# ML estimates for possibly hypothetical materials

formula  symmetry  theory  me* [m0]
CsNa2TlF6  C2/m, monoclinic  ML-r2SCAN  1.0
Li2SnTeSe2  Cmc21, orthorhombic  ML-r2SCAN+rVV10  0.5
CdInGaO4  Cmcm, orthorhombic  ML-r2SCAN  0.21
BaSr3Ca2S6  Pmn21  ML-r2SCAN+rVV10  0.5
Na2Ca3Cl8  C2/m  ML-r2SCAN+rVV10  0.6
Cd2PCl2  P21/c  ML-r2SCAN+rVV10  0.5
GdSc4Tl3As2S6  P-1, triclinic  ML-r2SCAN+rVV10  0.6
B7O3N5  Pnnm, orthorhombic  ML-r2SCAN  0.7
Rb3Ti3As7S25  P63, hexagonal  ML-r2SCAN+rVV10  5
TeSeO6  R-3, rhombohedral  ML-r2SCAN+rVV10  0.4
TlMoReO7  Cmc21, orthorhombic  ML-r2SCAN+U  3
Ni6H17AsN2O5  P-1, triclinic  ML-r2SCAN+rVV10  5
Sn3(P2O7)2  P-1, triclinic  ML-r2SCAN+rVV10  2.1
C14H11BrN2O4  P-1, triclinic  ML-r2SCAN+rVV10  8
CsHg3Cl7  C2/m, monoclinic  ML-r2SCAN+rVV10  0.5
C10H6Ta2O4Nb2  I-4, tetragonal  ML-r2SCAN+rVV10  2.5
Rb2PtSeS  Imm2, orthorhombic  ML-r2SCAN+rVV10  0.8
K2CaP2O6  C2/m, monoclinic  ML-r2SCAN  0.7
RhSn3F9  Cc  ML-r2SCAN+U  3
Ba3AgNbS6  Iba2, orthorhombic  ML-r2SCAN  1.3
Hf2AtBr5  Amm2, orthorhombic  ML-r2SCAN+rVV10  1.3
ZnBe5Te6  C2/c, monoclinic  ML-r2SCAN  0.4
Mg2SnGeN4  Pmn21, orthorhombic  ML-r2SCAN  0.22
Cd3Co2Se5  P43212, tetragonal  ML-r2SCAN  2.0
YCoO3  Pnma  ML-r2SCAN  1.5
LiYCa2Se4  P2/m, monoclinic  ML-r2SCAN  0.4
Be2TiH8  Pnma  ML-r2SCAN  2.0
BaTeO2(SO4)  P2, monoclinic  ML-r2SCAN  1.9
Sr2MgZnTe4  P-421c, tetragonal  ML-r2SCAN+rVV10  0.3
K3(CO3)F  R-3c  ML-r2SCAN  0.6
Ag2AlGaSe4  I-4, tetragonal  ML-HSE06 with spin-orbit coupling where it matters, over all directions  0.16
Ni3MoO6  P-3m1, trigonal  ML-r2SCAN+U  3